Hf2ZrO6 (I4/m) by ML-DFT-r2SCAN → predicted band gap 4.6 eV
(111)-oriented Li2O surface (Pn-3m) by ML-DFT-r2SCAN → ionization energy 3.8 eV
amorphous Co64Si20Cr16 by ML-DFT-r2SCAN (remark: a learned potential made the glass) → density 7.6 g/cm³
KTaO3/PbSn0.75Ti0.25O3 on PrScO3(001) by an ML model of a dielectric-dependent hybrid + spin-orbit coupling (remark: this method failed a lab check) → electron barrier from the first layer into the second 0.3 eV
SnPd9Mg2 (I4_1/amd) by ML-DFT-r2SCAN → bulk modulus 149 GPa
Au3Rh14Pd36Ga2Zr9 (P2_1/m) by ML-DFT-r2SCAN → shear modulus 70 GPa
C4H8Li2O8 (P-1), V_O defect by ML-DFT-HSE06 (remark: further charges may be stable) → transition level above valence band (+1/0) 0.8 eV
SiSc in contact with amorphous HfSiO4 by ML-DFT-r2SCAN (remark: a learned potential made the glass) → unrelaxed work of separation 2.0 J/m²
HfCrBaO6 (P-3c1), V_O defect, growth conditions most conducive to defect formation by ML-r²SCAN with HSE06 band edges (remark: further charges may be stable) → formation energy with Fermi level in mid gap -0.4 eV
Mo7Ta16CuO48 (C2/m) by ML-r²SCAN+U and PBEsol+U → static permittivity 23
orthorhombic RbO(001) covered by body-centered cubic Ta(110) by ML-r²SCAN+rVV10 (remark: this method failed a lab check) → work of separation 0.5 J/m²
(230)-oriented CoMnAs2 surface (Pmn2_1) by ML-DFT-r2SCAN → work function 4.8 eV
Hg3Se8 (R-3), (12-32) surface by ML-r²SCAN+rVV10 → surface energy 0.3 J/m2
Ti2C3N6 (P6_322) by ML-r²SCAN, quasi-harmonic to first order → mean linear thermal expansion at 300 K by r2SCAN 6 10⁻⁶/K
GaCoFeTi (F-43m) by ML-DFT-r2SCAN → predicted band gap 0.0 eV
CoSc2F9 (P321) by ML-DFT-r2SCAN → hole mass 24 m_e
Er2Mo3B4 (P21/c) by ML-DFT-r2SCAN → plasma frequency 2.2 eV
VSe3 (C2/m) by ML-r²SCAN+rVV10, from the Fermi surface → mean plasma frequency 1.7 eV
Cu host with N solute at T = 450 K by ML-DFT-r2SCAN → free energy of segregation to grain boundaries -0.7 eV
PbBi2O4 (P2), O migration by the vacancy mechanism, charge: -2, path: the easiest by ML-HSE06 on a learned potential's paths → migration barrier 0.6 eV
C14H10O4N2 (P-1) by ML-DFT-r2SCAN → mean linear thermal expansion at 300 K 20 ppm/K
(100)-oriented SnBa2Te3 surface (Pnma), from the bulk band edges by ML-DFT-HSE06 → ionization energy 4.6 eV
ZrLaSbS6 (P2_1) by ML-r²SCAN+rVV10 → energy of formation -1.4 eV/atom
Sr5Ga3 (I4/mcm) by ML-DFT-r2SCAN → plasma frequency 1.9 eV
BeSi3As11 (R-3) by ML-r²SCANh → predicted band gap 1.0 eV
bilayer MgIn2Se4 by ML-r²SCAN+rVV10 (remark: this method failed a lab check) → work of separation 0.26 J/m²
Zr3HgO4F6 (Fm-3m), T = 300 K by ML-DFT-r2SCAN → isotopically pure lattice thermal conductivity 3 W/(m K)
GaN/Mg0.25Cd0.125Zn0.625O heterojunction on In0.125Ga0.875N(0001) by ML-HSE06 + spin-orbit coupling (remark: this method failed a lab check) → electron barrier from the first layer into the second -0.3 eV
amorphous Al2O3-ZrO2-Nb2O5 (molar ratio 63:31.9:5) by ML-DFT-r2SCAN (remark: a learned potential made the glass) → static dielectric constant 12
Mg3ZnCd12Te16 (Immm) by ML-r²SCAN+rVV10 → shear modulus 14 GPa
Nb4CaSr2O8 (P-62m) by ML-DFT-HSE06 → energy of formation -2.7 eV/atom
pyrochlore-type La2Zr2O7(110) covered by monoclinic HgCdO2(11-1) by ML-r²SCAN+rVV10 with HSE06 band edges → valence offset (film less substrate) 0.5 eV